ML-r2SCAN+rVV10 gives a rhombohedral MoS₂(0001)/hexagonal YCuO₂(101̄0) junction, coincidence cell 2 a smallest cross-interface atomic separation of 2.9 Å. ML-r2SCAN+rVV10 gives an orthorhombic Cu₂GeTe₃(010)/pyrite-type RuSe₂(100) junction a smallest cross-interface atomic separation of 2.4 Å. ML-r2SCAN+rVV10 gives a zircon-type HfSiO₄(101)/zircon-type HfSiO₄(100) junction a smallest cross-interface atomic separation of 2.1 Å. ML-r2SCAN+rVV10 gives Fm-3m Cu(111) on Fm-3m SnF3(110) a smallest cross-interface atomic separation of 2.1 Å. ML-r2SCAN+rVV10 predicts that a fcc Al(100)/tetragonal MgF₂(100) junction has a smallest cross-interface atomic separation of 2.1 Å. ML-r2SCAN+rVV10 gives a rhombohedral RbLaO₂(101̄1)/tetragonal SnO₂(110) junction a smallest cross-interface atomic separation of 2.1 Å. ML-r2SCAN+rVV10 gives a tetragonal BaMoO₄(001)/delafossite PtCoO₂(0001) junction a smallest cross-interface atomic separation of 2.1 Å. ML-r2SCAN+rVV10 predicts that an orthorhombic Sn₂S₃(001)/cubic La₂Hf₂O₇(110) junction has a smallest cross-interface atomic separation of 2.1 Å. ML-r2SCAN+rVV10 predicts that P42/nmc ZrO2(101) on R-3c AlF3(0001), fit 2 has a smallest cross-interface atomic separation of 1.8 Å. ML-r2SCAN+rVV10 predicts that a tetragonal SnO₂(100)/orthorhombic AlTaO₄(010) junction has a smallest cross-interface atomic separation of 1.9 Å. ML-r2SCAN+rVV10 gives a rock-salt NaI(100)/rhombohedral Al₂O₃(0001) junction a smallest cross-interface atomic separation of 2.4 Å. ML-r2SCAN+rVV10 predicts that an orthorhombic P(010)/cubic InP(110) junction, coincidence cell 2 has a smallest cross-interface atomic separation of 3.0 Å. ML-r2SCAN+rVV10 gives a tetragonal Co₂B(101)/hexagonal Co(0001) junction a smallest cross-interface atomic separation of 2.2 Å. ML-r2SCAN+rVV10 gives Pnma Ni2Si(101) on R-3m KErTe2(10-11) a smallest cross-interface atomic separation of 2.5 Å. ML-r2SCAN+rVV10 predicts that a cubic CeO₂(111)/rhombohedral KErS₂(0001) junction has a smallest cross-interface atomic separation of 2.9 Å. ML-r2SCAN+rVV10 gives P6/mmm TaB2(10-11) on Fd-3m Y2Ti2O7(100) a smallest cross-interface atomic separation of 1.6 Å. ML-r2SCAN+rVV10 gives a cubic Ge(111)/X₁-La₂SiO₅(100) junction, coincidence cell 3 a smallest cross-interface atomic separation of 1.9 Å. ML-r2SCAN+rVV10 gives a rock-salt MgO(100)/β-BeO₂H₂(001) junction a smallest cross-interface atomic separation of 1.7 Å. ML-r2SCAN+rVV10 gives Pnma ThSe2(001) on P-4m2 AlInP2(100) [zincblende (110)] a smallest cross-interface atomic separation of 2.4 Å. ML-r2SCAN+rVV10 predicts that a tetragonal ZnGa₂Te₄(100)/defect chalcopyrite ZnIn₂Se₄(100) junction has a smallest cross-interface atomic separation of 2.5 Å. ML-r2SCAN+rVV10 gives an orthorhombic AlGaN₂(010) [wurtzite (10-10)]/cubic BAs(110) junction a smallest cross-interface atomic separation of 1.5 Å. ML-r2SCAN+rVV10 gives an anti-ThCr2Si2-type Gd₂BiO₂(103)/cubic GaAs(110) junction a smallest cross-interface atomic separation of 2.0 Å. ML-r2SCAN+rVV10 predicts that a tetragonal BAsO₄(100)/cubic CsF(110) junction, coincidence cell 3 has a smallest cross-interface atomic separation of 2.8 Å. ML-r2SCAN+rVV10 predicts that Fd-3m Bi2Ru2O7(111) on Im-3m Fe(111) has a smallest cross-interface atomic separation of 1.8 Å. ML-r2SCAN+rVV10 predicts that Pbcm TlF(100) on R-3c LaAlO3(11-20) has a smallest cross-interface atomic separation of 2.9 Å. ML-r2SCAN+rVV10 predicts that a rhombohedral PdCoO₂(0001)/orthorhombic InI(001) junction has a smallest cross-interface atomic separation of 2.5 Å. ML-r2SCAN+rVV10 gives a monoclinic LaTaO₄(001)/tetragonal AlInAs₂(112) [zincblende (110)] junction a smallest cross-interface atomic separation of 1.8 Å. ML-r2SCAN+rVV10 predicts that Pm-3m NiAl(111) on Fm-3m YN(100) has a smallest cross-interface atomic separation of 1.9 Å. ML-r2SCAN+rVV10 gives Fm-3m BaS(100) on Pnma SrH2(011) a smallest cross-interface atomic separation of 2.6 Å. ML-r2SCAN+rVV10 predicts that an orthorhombic NbB(010)/fcc Pt(111) junction has a smallest cross-interface atomic separation of 2.5 Å. ML-r2SCAN+rVV10 predicts that a cubic GeTe(100)/SiC(111)B [F4̄3m] junction, coincidence cell 2 has a smallest cross-interface atomic separation of 2.0 Å. ML-r2SCAN+rVV10 gives a bcc Ta(100)/tetragonal Cu₂ZnSnSe₄(100) junction a smallest cross-interface atomic separation of 2.6 Å.